ML estimates for possibly hypothetical materials (not simulated directly):

| compound | space group | system | functional | remark | transition level above valence band (0/-1) [eV] |
|---|---|---|---|---|---|
| Cu2CdSiTe2S2 | Fmm2 | Al on Si's site | ML-r2SCAN with HSE06 band edges | further charges may be stable | 0.05 |
| K3Ca7Ge7SbAs14 | P21/c | As on Ge's site | ML-hybrid DFT (HSE06) | further charges may be stable | 1.02 |
| C4H11NO6P2 | P-1 | interstitial N | ML-r2SCAN with HSE06 band edges | further charges may be stable | 3.74 |
| Mg₃TeSe₂ | Cc | N incorporated on the Te sublattice (N_Te) | ML-hybrid DFT (HSE06) | further charges may be stable | 0.56 |
| RuSi | P2₁3 | vacancy on the Ru sublattice (V_Ru) | ML-hybrid DFT (HSE06) | further charges may be stable | 0.02 |
| Zn₂BeO₃ | Imm2 | Mn incorporated on the O sublattice (Mn_O) | ML-hybrid DFT (HSE06) | further charges may be stable | 3.43 |
| KFeMoO₅ | Pnna | vacancy on the K sublattice (V_K) | ML-r2SCAN with HSE06 band edges | further charges may be stable | 1.15 |
| AgAuO₂ | P2₁/c | C incorporated on the O sublattice (C_O) | ML-r2SCAN with HSE06 band edges | further charges may be stable | 1.33 |
| ZnMn₃Cr₈S₁₆ | R3m | Mn-on-Zn antisite (Mn_Zn) | ML-r2SCAN with HSE06 band edges | further charges may be stable | 2.11 |
| Ca₂Ge₇O₁₆ | P4̄b2 | Al incorporated on the Ge sublattice (Al_Ge) | ML-hybrid DFT (HSE06) | further charges may be stable | 1.14 |
| SrLaGa3S7 | P21 | F on S's site | ML-r2SCAN with HSE06 band edges | further charges may be stable | 2.23 |
| Mg8B5N10F | Imma | F vacancy | ML-r2SCAN with HSE06 band edges | further charges may be stable | 3.86 |